Estimates, from a fitted model

Actually the ML-estimated linear thermal expansion coefficient of Br2 O3 is 39.3 10⁻⁶ K⁻¹.

> what's the room-temperature ML-estimated coefficient of linear thermal expansion of the lead tin telluride PbSn<sub>6</sub>Te<sub>10</sub>?
16.3 10⁻⁶/K

Update: the cadmium gallium arsenide Cd<sub>6</sub>Ga<sub>3</sub>As<sub>7</sub> ML-estimated thermal expansion coefficient is 11 10⁻⁶/K.

Reminder to self: ML-estimated linear thermal expansion coefficient of Ti<sub>6</sub>Ni<sub>2</sub>Ga intermetallic = 6.0 10⁻⁶/K.